# Surrogate-model predictions (not calculations)

At the ML-DFT-r2SCAN level, Sr2Mg2Ga (space group C2/c) shows a sunlight absorbed by an opaque piece of 36.7 %.

According to ML-DFT-HSE06, VGa3TlTe5 (space group #8) has a net magnetic moment of 0.000 μB/atom.

At the ML-r²SCAN+rVV10 level, Cs2PdCl4 (space group P4/mmm) (at 300 K) shows a median free path (heat carriers) of 13.1 nm.

At the ML-DFT-r2SCAN level, In10NaKS16 (space group #12) shows a distance to the next valence band of 0.008 eV.

According to ML-DFT-r2SCAN, amorphous Zr44Co56 (remark: a learned potential made the glass) has a mean bond length of 2.822 Å.

According to ML-DFT-r2SCAN, Ta4CoAg3PtAu (space group I422) has a lowest plasmon of 14.2 eV.

According to ML-DFT-r2SCAN, Au2SbTe (space group #160) has an elastic constant (C33) of 104 GPa.

According to ML-DFT-r2SCAN, Mg6Ga2Ag8AsRu2 (space group #71) has an interband ε2 (1.25 eV) of 27.7.

According to ML-r²SCAN+rVV10, Na2SrSiSe3S (space group #1) has a vibrational free energy (298 K) of -29 meV/atom.

At the ML-DFT-r2SCAN level, Cd6Sr4Rb7C3N3O15 (space group #15) (at 300 K) shows a heat capacity weighted anharmonic linewidth percent of frequency of 6.15.

According to ML-DFT-r2SCAN, Ba2Rh3Sn (space group R-3m) has a reflectance (633 nm) of 55.3 %.

According to ML-DFT-r2SCAN, Pt3Co4Ge (space group #47) has an elastic constant (C11) of 284 GPa.